Predictions of a model fitted to DFT for possibly hypothetical materials (not calculations):

ML-r2SCAN+rVV10 predicts that Ba$_3$Pb$_6$S$_2$Se$_7$ [P-31m, trigonal] has a theoretical density of 6.8 g/cm³. ML-r2SCAN, against HSE06's band edges predicts that oxygen-site selenium (SeO) in strontium gallate [P2$_1$/c, monoclinic] has a depth of the deepest CTL from the closest band edge of 1.4 eV.